Estimates, from a fitted model

ML-estimated thermal conductivity [W/(m K)]
Al₂BaS₆Si 1.08
NiP₆Ru (Im3̄) 10.6
AsNbSn 6.0
CO₈Pm₄ 1.88
Y₀.₂Eu₀.₈Pd₃S₄ 2.03
La₂Lu₂O₂₁Si₆Yb₂ 3.60
Ag₂BrI₂Rb 0.141
Rb₂S₃Sn 0.92